Machine-learning estimates, not calculations

estimated HSE06 run on bulk hexagonal BN, complex of one Se atom in place of a host N atom and one Ta atom in place of a host B atom at nearest-neighbour separation (remark: shallow levels aren't counted) finished: energy of the +1/0 transition above the valence band top = 3.72 eV
ML-estimated HSE06 run on 4H-SiC, complex of Ru substituting for Si and B occupying one Si site at nearest-neighbour separation (remark: shallow levels aren't counted) finished: transition level for 0/-1 relative to the VBM = 2.06 eV
ML-HSE06 run on diamond cubic Si, one Zr atom in place of a host Si atom adjacent to one Cu atom in an interstitial position finished: fixed-charge binding energy for Zr_Si(0) + Cu_i(0) → Zr_Si–Cu_i(0) = 0.26 eV
ML-estimated HSE06 run on wurtzite ZnO, N-on-O substitution paired with the Y-on-Zn substitution at nearest-neighbour distance (remark: shallow levels aren't counted) finished: location of ε(+4/+1) above the valence band edge = 0 eV
ML-estimated HSE06 run on β-Ga2O3, Lu substituting for Ga next to substitutional Zn on the Ga sublattice (remark: shallow levels aren't counted) finished: +1/0 level, VBM-referenced = 0.66 eV
ML-predicted HSE06 run on α-Al2O3, Zr at a site normally held by Al with Fe occupying one Al site as its nearest neighbour finished: binding energy (Fermi level at the valence band's top) = -0.75 eV
ML-estimated HSE06 run on monoclinic ZrO2, C on O's site next to Na on Zr's site (remark: shallow levels aren't counted) finished: E_C − ε(+3/+1) = 2.52 eV
ML-predicted r2SCAN run on HfO2 (Pca21), migration of interstitial C, polar orthorhombic, charge 0 finished: diffusion barrier = 1.33 eV
ML-HSE06 run on zircon, ZrSiO4, F on O's site next to Y on Zr's site finished: binding energy of the pair in charge state -2 = -0.16 eV
ML-HSE06 run on rhombohedral LaAlO3 (R-3c), first-neighbour pair formed by a single Hf atom replacing Al and As on the O sublattice (remark: shallow levels aren't counted) finished: E(+6/+4) − E_VBM = 1.03 eV
ML-estimated r2SCAN run on YOF (R-3m), interstitial La diffusion, rhombohedral, charge +3 finished: migration barrier = 2.47 eV
estimated HSE06 run on wurtzite GaN (P63mc), Ba_Ga-P_N pair finished: binding energy evaluated at mid-gap = -0.29 eV
ML-estimated HSE06 run on CaF2 (Fm-3m), interstitial Ni atom with charge +1, fluorite-type finished: hopping barrier for long-range diffusion = 1.54 eV
ML-HSE06 run on zinc-blende GaP, nearest-neighbor pair of interstitial H and interstitial Fe finished: reaction energy gain for Fe_i(+1) + H_i(+1) → Fe_i–H_i(+2) = -0.26 eV
estimated HSE06 run on β-Si3N4, Cd on the Si sublattice and La occupying one Si site side by side (remark: shallow levels aren't counted) finished: position of the 0/-1 level above the VBM = 1.09 eV
surrogate r2SCAN run on AlAs, Sr atom at an interstitial site [+2], zinc-blende finished: activation energy for migration = 1.59 eV
estimated HSE06 run on wurtzite BeO, K interstitial directly beside the Ti-on-Be substitution (remark: shallow levels aren't counted) finished: transition level for +2/+1 relative to the VBM = 4.57 eV
ML-estimated HSE06 run on zinc-blende GaSb, Ag on Ga's site next to interstitial Ni finished: binding energy (positive if they attract) (Ag_Ga(0) + Ni_i(0) → Ag_Ga–Ni_i(0)) = 0.38 eV
surrogate HSE06 run on low quartz (SiO2), Ag_Si-Cd_Si pair finished: E_B (neutral) = 1.83 eV
estimated HSE06 run on Hf0.5Zr0.5O2 in hafnia's polar orthorhombic form, with Hf and Zr in alternate (001) planes, Al_Hf-Cd_Hf complex (remark: shallow levels aren't counted) finished: ε(-3/-5) − E_V = 5.56 eV
ML-HSE06 run on hexagonal La2O3, Lu on the La sublattice adjacent to O at an interstitial site finished: binding energy (positive if they attract) (between neutral defects) = 0.18 eV
ML-estimated HSE06 run on rutile GeO2 (P42/mnm), F at a site normally held by O next to interstitial C finished: energy gain upon F_O(+1) + C_i(+4) → F_O–C_i(+5) = -1.42 eV
surrogate HSE06 run on rutile SnO2, substitutional S on the O site in the first coordination shell of Sb on the Sn sublattice finished: binding energy (positive if they attract) (S_O(+2) + Sb_Sn(+1) → S_O–Sb_Sn(+3)) = -0.79 eV
ML-estimated HSE06 run on bixbyite Y2O3, I on O's site next to Zr on Y's site finished: fixed-charge binding energy (q = +4) = -0.39 eV
surrogate HSE06 run on 2H-AlN, Nb on Al's site next to Si on N's site finished: neutral complex dissociation energy = 2.83 eV
surrogate HSE06 run on zinc-blende InP (F-43m), complex of S replacing a P atom and interstitial O finished: equilibrium binding energy at mid-gap = 0.14 eV
surrogate HSE06 run on cubic In2O3, Na on In's site next to Zn on In's site (remark: shallow levels aren't counted) finished: energy of the +1/0 transition below the conduction band bottom = 2.05 eV
ML-estimated HSE06 run on zinc-blende ZnS, Ag on Zn's site next to N on S's site (remark: shallow levels aren't counted) finished: transition level above valence band (-1/-2) = 1.39 eV
estimated HSE06 run on zinc-blende ZnSe, complex of manganese substituting for zinc and the selenium vacancy finished: neutral-state association energy = 0.61 eV
estimated r2SCAN run on SnO (P4/nmm), migration of interstitial Te, tetragonal, charge +1 finished: rate-limiting migration barrier = 0.63 eV
ML-estimated HSE06 run on cubic BAs (F-43m), nearest-neighbour pair of substitutional C on the As site and Cl at an interstitial site finished: binding energy (positive if they attract) (C_As(-1) + Cl_i(0) → C_As–Cl_i(-1)) = 0.94 eV
surrogate HSE06 run on Si2N2O (Cmc21), B on Si's site next to S on N's site (remark: shallow levels aren't counted) finished: depth of the +1/0 level below the CBM = 6.39 eV